# Estimates from a network trained on simulations (not first-principles results)

Crystal & Symmetry & Functional & Remark & Result \\
\hline
Ru$_{5}$FeTi$_{2}$B$_{2}$ & P4/mbm, #127 & ML-r2SCAN meta-GGA & - & unscreened plasma frequency 2.98 eV \\
BiMo$_{3}$B$_{4}$O$_{12}$ & C2, #5 & ML-r2SCAN+U & without LO-TO splitting & highest-frequency Γ mode without LO–TO splitting 1346 cm⁻¹ \\
amorphous Zn64Sn19Ba17 oxide & - & ML-r2SCAN meta-GGA & a learned potential made the glass & low-frequency dielectric constant 13.6 \\
interface between Nb$_{2}$AlC and Ga$_{2}$AsP(001) & - & ML-r2SCAN meta-GGA & - & interface energy E$_{int}$ 0.42 J/m2 \\